To the reader: each result here is what a machine-learned model estimates the named functional would give, not a calculation or measurement. Some random noise has been added.

Modelling interstitial Cu adjacent to an interstitial S atom in SiGe with ML-HSE06, one finds that the neutral binding energy (referenced to the two isolated neutral defects, positive if pairing is favoured) is 0.6 eV.
Checked the ML-r2SCAN relaxed work of adhesion for anti-CdI2-type Ta2C(01-11) covered first with C at a coverage of 0.83 ML and then with Nb(110) (remark: not checked against measurements) and got about 3.5 J/m².
If you need the pairing energy (isolated neutral defects minus neutral pair, positive if bound) for a single F atom replacing O directly beside Mo on the Al sublattice in rhombohedral LaAlO3, ML-HSE06 gives about 0.64 eV.
Entry for the As2Sb2V complex in Si (Fd-3m): ML-HSE06 vacancy-dopant cluster binding energy (amount by which the neutral cluster lies below all its isolated neutral parts) = about 6.4 eV.
Note that the ML-r2SCAN+rVV10 impurity-modified work of separation for an interface holding 6.7 Cl atoms per square nanometre between RuAl(110) and β-YF3-type YF3(111) (remark: this method failed a lab check: a work of adhesion's change between two substrates) is 0.49 J/m².
Here the relaxed work of adhesion for the Rh(111)/lithiophosphate-type Li3PO4(110) junction incorporating Zr at 0.83 monolayer coverage (remark: this method failed a lab check: a work of adhesion's change between two substrates) is given by ML-r2SCAN+rVV10 as 0.9 J/m².
Based on ML-r2SCAN, the best-site segregation energy for the vanadium interstitial at the interface between CoSi and Ge(111) (remark: an idealized interface) is estimated at -3.14 eV.
If ML-r2SCAN is used for the Hf interstitial at the interface of Si(111) with an overlayer of Nb3Ge (A15) (remark: an idealized interface), the resulting segregation energy (minimum dopant energy over interface sites minus its energy within the semiconductor) is -3.6 eV.
At the ML-r2SCAN level, the relaxed adhesion energy (work per area to split the interface, minimized over which surface keeps the impurity) for a layer of TiAl(101) on a substrate of HfO2(111) (baddeleyite structure) with 7.2 atoms/nm² of S sandwiched between them (remark: not checked against measurements) is about 0.2 J/m2.
The table lists the ML-HSE06 complex binding energy (sum of the two neutral formation energies minus that of the neutral pair) for the nearest-neighbour configuration of O occupying one Si site and the Hf_Si substitutional defect in Si as 2.74 eV.
With the ML-r2SCAN+rVV10 functional, the relaxed interfacial work of separation for Ta3N5(110) (pseudobrookite structure) coated with Pt(111), with an amount of O equivalent to 0.62 ML at the boundary (remark: this method failed its lab check) works out to 1.1 J/m².
For reference, the ML-HSE06 binding energy of the added interstitial for a single Fe interstitial added to a monovacancy with four Ge substituted in its first shell in silicon (remark: all defects neutral) is 3.3 eV.
ML-HSE06 | the 1NN complex of the P_N substitutional defect with the Ru_i defect in wurtzite GaN (remark: all defects neutral) | defect-pair binding energy | about 1.5 eV
Checked the ML-HSE06 defect binding energy (pair and separate parts all uncharged, positive means bound) for 4H-SiC with a single Fe atom replacing Si sitting right next to S at a site normally held by C and got 3.79 eV.
[ML-r2SCAN] The work of adhesion (energy per area to part the interface into relaxed surfaces, leaving the impurity where the energy is lower) for Cu(001) on Ta3N5(110) (pseudobrookite structure) with S impurities at 9.8e14 cm⁻² between them (remark: not checked against measurements) is about 0.3 J/m².
Checked the ML-r2SCAN segregation energy (dopant energy at the best interface site minus that inside the semiconductor) for the La/Ge(001) heterointerface hosting a substitutional Ga atom (remark: an idealized interface) and got -0.7 eV.
ML-HSE06 binding energy (drop in energy from two distant neutral defects to one neutral pair) for the nearest-neighbour configuration of Nb at an interstitial site and the Ni interstitial in rutile GeO2: 0.8 eV.
